Q: What does ML-r2SCAN give for Sr24Ga6GePd2 in R-3m?
A: The phonon-limited resistivity at 300 K is 139 μΩ cm.

Task: estimate the ML-r2SCAN result for VCuSi2 in P4/nmm.
Answer: phonon-limited resistivity at 300 K 31.5 μΩ cm

Task: estimate the ML-r2SCAN result for CsAu4S3 in P4/mmm.
Answer: phonon-limited resistivity at 300 K 79 μΩ cm

Task: estimate the ML-r2SCAN result for Th5Np3S8 in R-3m.
Answer: phonon-limited resistivity at 300 K 40.0 μΩ cm

Task: estimate the ML-PBEsol result for Mg8Ag6Al in R-3.
Answer: phonon-limited resistivity at 300 K 7.6 μΩ cm

Q: What does ML-r2SCAN give for Zr4N3 in C2/m?
A: The phonon-limited resistivity at 300 K is 43.8 μΩ cm.

Task: estimate the ML-r2SCAN result for MoCoP2 in P63/mmc.
Answer: phonon-limited resistivity at 300 K 27.1 μΩ cm

Task: estimate the ML-PBEsol result for Dy6Ga3N7 in P-6.
Answer: phonon-limited resistivity at 300 K 36.5 μΩ cm

Q: What does ML-r2SCAN give for Ca5N2 in C2/m?
A: The phonon-limited resistivity at 300 K is 14.3 μΩ cm.

Q: What does ML-PBEsol give for YAgSn in P63mc?
A: The phonon-limited resistivity at 300 K is 28.6 μΩ cm.

Q: What does ML-r2SCAN give for Zr3InC in Pm-3m?
A: The phonon-limited resistivity at 300 K is 39.8 μΩ cm.

Task: estimate the ML-r2SCAN result for Nb15S4N3 in P4/nmm.
Answer: phonon-limited resistivity at 300 K 59 μΩ cm

Task: estimate the ML-PBEsol + spin-orbit coupling result for YSc2 in Cmcm.
Answer: phonon-limited resistivity at 300 K 87 μΩ cm

Q: What does ML-r2SCAN give for Y2OsGa3 in Cm?
A: The phonon-limited resistivity at 300 K is 65 μΩ cm.

Task: estimate the ML-PBEsol + spin-orbit coupling result for YbSc2 in P63/mmc.
Answer: phonon-limited resistivity at 300 K 78 μΩ cm

Q: What does ML-r2SCAN give for Yb4Mn2Zn3Cu2Ni in P422?
A: The phonon-limited resistivity at 300 K is 46.3 μΩ cm.